Surrogate-model predictions

compound  symmetry  case  method  remark  result
HfZrO4  Pc  substitutional La on the Zr sublattice next to P replacing an O atom, an ordered alloy  estimated HSE06  -  binding energy (positive if they attract) (La_Zr(-1) + P_O(+7) → La_Zr–P_O(+6)) 1.65 eV
monoclinic HfO2  P21/c  nearest-neighbor pair of an O_i interstitial and Ba on the Hf site  ML-estimated HSE06  shallow levels aren't counted  transition level above valence band (+1/0) 0.84 eV
hexagonal La2O3  -  In on the La sublattice with C occupying one O site as its nearest neighbour  ML-estimated HSE06  shallow levels aren't counted  energy of the 0/-1 transition above the valence band top 3.22 eV
α-Al2O3  -  Ti on Al's site next to interstitial K  surrogate HSE06  -  binding energy (positive if they attract) (between neutral defects) 2.75 eV